Estimates from a network trained on simulations for materials that may not exist:

ML-r2SCAN+rVV10 run on Mo2B(101) on a FeAl6(001) substrate (remark: this method failed a lab check) finished: W_sep = 4.34 J/m^2
ML-r2SCAN+rVV10 run on cubic NbN(100) on a HfSe3(001) substrate (remark: this method failed a lab check) finished: W_sep = 1.24 J/m^2
ML-r2SCAN+rVV10 run on Pd4S(001) on an Ag(110) substrate, lattice match 4 (remark: this method failed a lab check) finished: W_sep = 2.92 J/m^2
ML-r2SCAN+rVV10 run on C2/m ZnV2O6(10-1) on R-3m RbTmO2(0001) (remark: this method failed a lab check) finished: W_sep = 0.46 J/m^2